Estimated by a model fitted to DFT

When the -5 state of the Ag_Al–V_Al complex in Al2O3 (θ-phase) is calculated with ML-estimated HSE06, the migration barrier is 2.31 eV.
We ran ML-estimated HSE06 on the Hf_C–V_C complex, q = -1 in 3C-SiC and found that its hopping barrier for long-range diffusion is 4.93 eV.
When vacancy-mediated S diffusion in ZrO2 (P21/c) (monoclinic, on O's site, paired with a vacancy of O, charge -2) is calculated with surrogate HSE06, the migration barrier is 3.17 eV.
When the H interstitial in the -1 charge state in GeO2 (rutile) is calculated with estimated r2SCAN, the migration energy is 0.68 eV.